# Neural-network predictions for real and hypothetical materials

ordered Ba₀.₂₅Sr₀.₂₅Ca₀.₅ (P4mm), (102)-oriented surface; an ML model of the study of adsorption in HSE06 (starting from r²SCAN's structures); H adsorption energy (HSE06) -0.79 eV
Y₂Fe₃Co (R-3m), (11-20)-oriented surface; ML-RPBE; RPBE adsorption energy of H -0.75 eV
LaNiPb₂ (Cmcm), (001)-oriented surface; ML-RPBE; RPBE adsorption energy of O -0.98 eV
NiScSn₂ (P-3m1), (10-10)-oriented surface; ML-r²SCAN; hydrogen adsorption energy calculated with the r²SCAN functional -0.50 eV
TiNi₁₂ (R-3), (0001)-oriented surface; ML-RPBE; NH₃ adsorption energy (RPBE) -0.77 eV
Sr2Y4ZnNi34I (Pm), (10-1) surface; an ML model of the study of adsorption in HSE06 (starting from r²SCAN+rVV10's structures); HSE06 adsorption energy of CO -2.18 eV
Sr3PbS4 (Pm-3m), (211) surface; ML-RPBE; RPBE adsorption energy of S 0.35 eV
BaPdZrTe3 (P21/m), (30-1) surface; an ML model of the study of adsorption in HSE06+D4 (starting from r²SCAN+rVV10's structures); HSE06-D4 adsorption energy of CO -0.89 eV
ZrTa2AlC2 (P63/mmc), (10-10) surface; ML-r²SCAN; hydrogen adsorption energy calculated with the r²SCAN functional -0.72 eV
Zr₂VMo₅N₃ (P4/mmm), (111)-oriented surface; ML-r²SCAN; E_ads of CO (r2SCAN) -2.66 eV
InSiPo₃ (P-31m), (0001)-oriented surface; an ML model of the study of adsorption in HSE06+D4 (starting from r²SCAN's structures); H* adsorption energy ΔE_ads (hybrid DFT, HSE06+D4) 1.02 eV
ordered Ga₀.₂Al₀.₈Sb (Imm2), (031)-oriented surface; ML-RPBE; OH adsorption energy (RPBE) -0.37 eV
TmGe15In4 (P4/mmm), (115) surface; an ML model of the study of adsorption in HSE06+D4 (starting from r²SCAN's structures); S* adsorption energy ΔE_ads (hybrid DFT, HSE06+D4) -1.15 eV
ScAsSe3 (P21/m), (001) surface; ML-RPBE; RPBE adsorption energy of C 4.58 eV
TaFe₇C (Cmmm), (131)-oriented surface; ML-RPBE; RPBE adsorption energy of H -0.70 eV
Pr₂PbO (P4/nmm), (203)-oriented surface; an ML model of the study of adsorption in HSE06 (starting from r²SCAN's structures); H adsorption energy (HSE06) -0.43 eV
Co₂Ge₃Sb₅ (Immm), (001)-oriented surface; ML-RPBE; RPBE adsorption energy of H 0.11 eV
Au6InSn (I4/mmm), (001) surface; ML-r²SCAN; fluorine adsorption energy calculated with the r²SCAN functional 0.00 eV
HoMnAl (Imma), (011)-oriented surface; ML-r²SCAN; sulfur adsorption energy calculated with the r²SCAN functional -3.32 eV
Zn7Be7Se10S4 (Cc), (010) surface; an ML model of the study of adsorption in HSE06 (starting from r²SCAN+rVV10's structures); HSE06 adsorption energy of CO -0.55 eV
Zr₂TaS (I4₁/amd), (001)-oriented surface; ML-RPBE; RPBE adsorption energy of O -1.96 eV
Hf3ZrCu8Sn4 (Cmcm), (001) surface; an ML model of the study of adsorption in HSE06 (starting from r²SCAN+rVV10's structures); O adsorption energy (HSE06) -1.56 eV
MoPd (P213), (110) surface; ML-r²SCAN; fluorine adsorption energy calculated with the r²SCAN functional -1.42 eV
CaCu₂In₂ (I4/mmm), (211)-oriented surface; ML-RPBE; N₂ adsorption energy (RPBE) 0.26 eV
Mg₂TiRuO₆ (P2₁/c), (100)-oriented surface; ML-RPBE; HCOO adsorption energy (RPBE) -1.27 eV
Yb₃Pr₃AlSi₂Ge₅ (I4/mmm), (112)-oriented surface; ML-r²SCAN; fluorine adsorption energy calculated with the r²SCAN functional -2.58 eV
MnCuAu (I4mm), (100)-oriented surface; ML-r²SCAN; E_ads of CO (r2SCAN) -0.95 eV
C₇H₇NO₂ (P2₁), (10-2)-oriented surface; an ML model of the study of adsorption in HSE06 (starting from r²SCAN's structures); HSE06 adsorption energy of OH 1.52 eV
ScAlB₄ (Cmmm), (131)-oriented surface; ML-RPBE; RPBE adsorption energy of O -2.08 eV
CaZn2S3 (Cmc21), (100) surface; ML-RPBE; RPBE adsorption energy of O 1.79 eV
GeAu₇ (Fm-3m), (111)-oriented surface; ML-RPBE; RPBE adsorption energy of C 4.04 eV
Ti3Ni7As4 (C2/m), (001) surface; ML-RPBE; RPBE adsorption energy of O -0.67 eV